ML-r²SCAN gives Au4 Sc1 Sr1 (space group Immm) an E_coh (SOC) of 4.06 eV atom⁻¹.
ML-r²SCAN gives Ir4 Ti3 W1 (space group Pmmm) a B/G ratio of 2.39.